iridium(001)/barium oxide (001) / ML-r2SCAN+rVV10 (remark: this method failed a lab check) / metal–substrate work of adhesion W_a (not exceeding 2σ_metal) 1.42 J/m²
bismuth(0001)/yttrium orthovanadate (110) / ML-r2SCAN+rVV10 (remark: this method failed a lab check) / metal–substrate work of adhesion W_a (not exceeding 2σ_metal) 0.300 J/m²
chromium(110)/rhodium silicide (001) / ML-r2SCAN+rVV10 (remark: this method failed a lab check) / metal–substrate work of adhesion W_a (not exceeding 2σ_metal) 3.83 J/m²
nickel(001)/B-terminated dimolybdenum boride (001) / ML-r2SCAN+rVV10 (remark: this method failed a lab check) / metal–substrate work of adhesion W_a (not exceeding 2σ_metal) 4.87 J/m²
gallium(010)/calcium molybdate (001) / ML-r2SCAN+rVV10 (remark: this method failed a lab check) / metal–substrate work of adhesion W_a (not exceeding 2σ_metal) 0.55 J/m²
platinum(111)/rutile-type silica(100) / ML-r2SCAN+rVV10 (remark: this method failed a lab check) / metal–substrate work of adhesion W_a (not exceeding 2σ_metal) 0.392 J/m²
platinum(111)/Si-terminated cobalt monosilicide (111) / ML-r2SCAN+rVV10 (remark: this method failed a lab check) / metal–substrate work of adhesion W_a (not exceeding 2σ_metal) 3.97 J/m²
beryllium(0001)/yttrium oxide (110) / ML-r2SCAN+rVV10 (remark: this method failed a lab check) / metal–substrate work of adhesion W_a (not exceeding 2σ_metal) 1.25 J/m²